Na2MnS3 (#12)
functional: ML-r2SCAN meta-GGA
conduction-band effective mass: 1.87 m_0

BeO(11-20) [P63mc]/PdS2(001) [Pbca]
functional: ML-r2SCAN+rVV10
remark: this method failed a lab check
ideal work of separation: 0.38 J/m2

CsCuPaSe3 (#63)
functional: ML-HSE06 hybrid DFT
predicted Eg: 2.26 eV

Mg4Al5In2Bi3O19 (#9)
functional: ML-r2SCAN, quasi-harmonic to first order
average linear CTE at room temperature (r2SCAN): 6.6 10⁻⁶/K

V3Si on AlN(10-10)
functional: ML-r2SCAN with HSE06 band edges
remark: this method failed a lab check
electron injection barrier: 2.45 eV

ordered CoAl0.5In0.5Sn (#65)
functional: ML-r2SCAN meta-GGA
E_form: -0.02 eV atom⁻¹

NaHf9Ta3In6Cu5 (100) surface (#123)
functional: ML-RPBE
DFT (RPBE) adsorption energy for O*: -2.54 eV

HgMgTe (Hg fraction 0.5625)/HgCdTe (Hg fraction 0.1875) heterostructure, strained to CdTe (001)
functional: ML-HSE06 + SOC
remark: this method failed a lab check
valence-band edge of Hg0.5625Mg0.4375Te above that of Hg0.1875Cd0.8125Te: -0.08 eV